Surrogate-model predictions (not first-principles results).

When ZrCu3Si3B5 (F-43m) is calculated with ML-r2SCAN, the bare plasma frequency ω_pl is 3.36 eV.
When LaPt5Sb2 (Immm) is calculated with ML-r2SCAN, the bare plasma frequency ω_pl is 3.44 eV.
When Ca10Bi3Sb2Pd10 (P4/mbm) is calculated with ML-r2SCAN, the bare plasma frequency ω_pl is 2.65 eV.
When CoNiGa3 (P2/m) is calculated with ML-r2SCAN, the plasma energy ħω_p (r2SCAN) is 3.99 eV.